Surrogate-model predictions

Task: estimate the ML-estimated HSE06 result for the Se–Si complex (Se_O–Si_Zn) in InGaZnO4 (No. 10) (an ordered alloy).
Answer: binding energy (positive if they attract) (Se_O(0) + Si_Zn(+2) → Se_O–Si_Zn(+2)) -0.17 eV